Estimates, from a fitted model

Columns: ML-estimated heat of formation [eV/atom]; ML-estimated volume per atom [Å³]
RbBiBr<sub>4</sub> = -1.18 36.5
ScCrTe3 [Ama2] = -0.88 26.3
Al6Ni5 = -0.60 12.77
TiSiNi<sub>2</sub> = -0.66 12.09
Ir4Y5 = -0.73 21.8
K3TlF4 = -2.60 20.1
Al4CoNi = -0.45 13.88
Rb<sub>3</sub>SrRe<sub>3</sub>PbO<sub>15</sub> = -1.94 17.75
K4ZnO3 = -1.50 19.72
SrBr<sub>2</sub>O<sub>6</sub> = -0.82 16.37
NaGa<sub>2</sub> = -0.16 20.8
Cd<sub>2</sub>O<sub>6</sub> = -0.53 12.77
Gd<sub>5</sub>Sn<sub>3</sub> = -0.81 28.9
CoOF = -1.60 10.49
La<sub>0.96</sub>Bi<sub>0.04</sub>Te [Fm-3m, cubic] = -1.81 33.3
TeCo<sub>4</sub>P<sub>3</sub> = -0.47 13.20
La<sub>5</sub>Sn<sub>3</sub> [P6<sub>3</sub>/mcm, hexagonal] = -0.80 33.6
manganese dihydride = -0.12 7.64
PrHg<sub>2</sub> = -0.56 24.8
CoTe<sub>2</sub>IN<sub>2</sub> = 0.16 24.5
ClF<sub>5</sub> = -0.71 14.99
Sn<sub>0.9956</sub>Te<sub>0.8</sub>S<sub>0.2</sub> = -0.34 30.4
RbHgI<sub>3</sub> = -0.88 43.3
Mn0.85Fe0.15O = -1.93 11.14